According to ML-r2SCAN, cubic Zn4WBa (F-43m) has a states at the Fermi level of 0.450 per eV per atom.
According to ML-r2SCAN, trigonal Mo2LaB2 (P-3m1) has a states at the Fermi level of 0.514 per eV per atom.
According to ML-r2SCAN, LaZnIn2 (Cmcm) has a states at the Fermi level of 0.381 per eV per atom.
According to ML-r2SCAN, monoclinic Al2Ni4Y3 (C2/m) has a states at the Fermi level of 0.628 per eV per atom.
According to ML-r2SCAN, orthorhombic V5DyP3 (Pnma) has a states at the Fermi level of 0.511 per eV per atom.
According to ML-r2SCAN, hexagonal IrIn5Mg6La4 (P6_3/mmc) has a states at the Fermi level of 0.562 per eV per atom.
According to ML-r2SCAN, orthorhombic Pt2SrSi3 (Cmcm) has a states at the Fermi level of 0.197 per eV per atom.
According to ML-r2SCAN, FeCo3Ni4 (P4/mmm) has a states at the Fermi level of 0.678 per eV per atom.